La0.5Bi0.5Al0.25Sc0.75O3–NaNbO3 heterointerface, (001) orientation, at the in-plane lattice constant of CaHfO3 by an ML model of a dielectric-dependent hybrid + SOC (remark: this method failed a lab check) → band offset CBM(NaNbO3) − CBM(La0.5Bi0.5Al0.25Sc0.75O3) -1.1 eV
PbTiO3/CaHf0.5Sn0.5O3 on K0.5Ag0.5NbO3(001) by an ML model of a dielectric-dependent hybrid + SOC (remark: this method failed a lab check) → band offset CBM(CaHf0.5Sn0.5O3) − CBM(PbTiO3) 2.7 eV
Sr0.5Ca0.5SnO3–KNb0.5Sb0.5O3 heterointerface, (001) orientation, at the in-plane lattice constant of Ba0.5Sr0.5TiO3 by an ML model of a dielectric-dependent hybrid + SOC (remark: this method failed a lab check) → band offset CBM(KNb0.5Sb0.5O3) − CBM(Sr0.5Ca0.5SnO3) 0.1 eV
LaAl0.75Sc0.25O3–K0.5Ag0.5NbO3 heterointerface, (001) orientation, at the in-plane lattice constant of SrTiO3 by an ML model of a dielectric-dependent hybrid + SOC (remark: this method failed a lab check) → band offset CBM(K0.5Ag0.5NbO3) − CBM(LaAl0.75Sc0.25O3) -3.0 eV
BaTiO3–CaZrO3 heterointerface, (001) orientation, at the in-plane lattice constant of PrScO3 by an ML model of a dielectric-dependent hybrid + SOC (remark: this method failed a lab check) → band offset CBM(CaZrO3) − CBM(BaTiO3) 2.2 eV
Ba0.5Sr0.5Hf0.75Ti0.25O3–Sr0.5Pb0.5SnO3 heterointerface, (001) orientation, at the in-plane lattice constant of PbSnO3 by an ML model of a dielectric-dependent hybrid + SOC (remark: this method failed a lab check) → band offset CBM(Sr0.5Pb0.5SnO3) − CBM(Ba0.5Sr0.5Hf0.75Ti0.25O3) -0.7 eV
LaScO3–PbTiO3 heterointerface, (001) orientation, at the in-plane lattice constant of YInO3 by an ML model of a dielectric-dependent hybrid + SOC (remark: this method failed a lab check) → band offset CBM(PbTiO3) − CBM(LaScO3) -2.7 eV
Sr0.5Pb0.5Hf0.75Ge0.25O3–KTa0.5Nb0.5O3 heterointerface, (001) orientation, at the in-plane lattice constant of CaZr0.5Ge0.5O3 by an ML model of a dielectric-dependent hybrid + SOC (remark: this method failed a lab check) → band offset CBM(KTa0.5Nb0.5O3) − CBM(Sr0.5Pb0.5Hf0.75Ge0.25O3) -1.7 eV
Sr0.5Ca0.5TiO3–LaAl0.75Y0.25O3 heterointerface, (001) orientation, at the in-plane lattice constant of LaGaO3 by an ML model of a dielectric-dependent hybrid + SOC (remark: this method failed a lab check) → band offset CBM(LaAl0.75Y0.25O3) − CBM(Sr0.5Ca0.5TiO3) 2.5 eV
β-AlIn0.25Ga0.75O3–β-Al0.75In0.5Ga0.75O3 heterointerface, (010) orientation, at the in-plane lattice constant of β-Al0.75Ga1.25O3 by an ML model of a dielectric-dependent hybrid + SOC (remark: this method failed a lab check) → band offset CBM(β-Al0.75In0.5Ga0.75O3) − CBM(β-AlIn0.25Ga0.75O3) -0.7 eV
PbHfO3–SrHfO3 heterointerface, (001) orientation, at the in-plane lattice constant of LaScO3 by an ML model of a dielectric-dependent hybrid + SOC (remark: this method failed a lab check) → band offset CBM(SrHfO3) − CBM(PbHfO3) 1.7 eV
β-Al0.75In0.5Ga0.75O3–β-Al1.25Ga0.75O3 heterointerface, (010) orientation, at the in-plane lattice constant of β-Al0.75In0.25GaO3 by an ML model of a dielectric-dependent hybrid + SOC (remark: this method failed a lab check) → band offset CBM(β-Al1.25Ga0.75O3) − CBM(β-Al0.75In0.5Ga0.75O3) 1.3 eV
β-AlGaO3–β-Al0.5In0.5GaO3 heterointerface, (−201) orientation, at the in-plane lattice constant of β-Ga2O3 by an ML model of a dielectric-dependent hybrid + SOC (remark: this method failed a lab check) → band offset CBM(β-Al0.5In0.5GaO3) − CBM(β-AlGaO3) -0.7 eV
KNbO3–LaAlO3 heterointerface, (001) orientation, at the in-plane lattice constant of AgTaO3 by an ML model of a dielectric-dependent hybrid + SOC (remark: this method failed a lab check) → band offset CBM(LaAlO3) − CBM(KNbO3) 2.5 eV
PbHf0.75Ti0.25O3–NaSbO3 heterointerface, (001) orientation, at the in-plane lattice constant of SrSnO3 by an ML model of a dielectric-dependent hybrid + SOC (remark: this method failed a lab check) → band offset CBM(NaSbO3) − CBM(PbHf0.75Ti0.25O3) -1.9 eV
AgNbO3–AgTaO3 heterointerface, (001) orientation, at the in-plane lattice constant of LaAl0.5Ga0.5O3 by an ML model of a dielectric-dependent hybrid + SOC (remark: this method failed a lab check) → band offset CBM(AgTaO3) − CBM(AgNbO3) 0.8 eV